Calculated results with some random noise added

- fcc Ag, substitutional Ga on the Ag sublattice diffusing with a Ag vacancy: approximate r2SCAN diffusion barrier (in all three dimensions) 0.34 eV
- fluorite CaF2, As interstitial with charge +3: approximate r2SCAN (remark: 3 of the search's elastic bands or relaxations gave no result, which could hide a lower path; r2SCAN's barrier changed by -0.37 eV from the smaller supercell to the larger, so it may not be converged in the cell's size; The lowest form's or the saddle's largest moves, in the smaller cell and then in HSE06, add up to over 0.8 Å, so HSE06's value is less sure) migration barrier (in all three dimensions) 2.79 eV